Estimates, from a fitted model

# ML-estimated bandgap [electron volts]; ML-estimated highest phonon frequency [cm^-1]; ML-estimated static dielectric constant; ML-estimated thermal conductivity [W m⁻¹ K⁻¹]
EuYCuS3 | 1.93 294 14.2 1.44
Tl2GeS3 | 2.09 398 20.6 0.56
Ag7GeSe5I (F-43m) | 0.96 255 13.3 0.234
In8.2Bi17.8S38 | 1.31 307 52 0.81
YGaTe3 | 0.84 228 14.4 1.13
FeIn2O4 | 1.98 646 11.6 7.4
ZnBiO3 (P212121) | 1.76 602 26.2 1.85
GaFe0.9Bi0.1O3 | 2.30 717 21.1 5.9